Surrogate-model predictions for materials that may not exist (not calculations)

ML-r2SCAN run on NaCaGaF₆ in P321, (10-10)-oriented surface, from the bulk band edges finished: conduction band minimum below the vacuum level = 2.6 eV
ML-r²SCAN+U run on MgMnTe₂O₈ in Cmmm, (111)-oriented surface, from the bulk band edges finished: conduction band minimum below the vacuum level = 5.7 eV
ML-r²SCAN+rVV10 run on K6SCl4 in P4/mnc, (101) surface, from the bulk band edges finished: conduction band minimum below the vacuum level = 0.9 eV
ML-r2SCAN run on Lu₂O₃ in C2/m, (001)-oriented surface, from the bulk band edges finished: conduction band minimum below the vacuum level = 2.0 eV
ML-r²SCAN+rVV10 run on chalcopyrite AgGaTe₂, (001)-oriented surface, from the bulk band edges finished: conduction band minimum below the vacuum level = 4.3 eV
ML-r2SCAN run on Na3Zr2ClO6 in Cm, (100) surface, from the bulk band edges finished: conduction band minimum below the vacuum level = 1.5 eV
ML-HSE06 run on CaSe₂O₅ in C2/c, (010)-oriented surface, from the bulk band edges finished: conduction band minimum below the vacuum level = 2.5 eV
ML-HSE06 run on HgZnTe₂ in Pmc2₁, (010)-oriented surface, from the bulk band edges finished: conduction band minimum below the vacuum level = 4.4 eV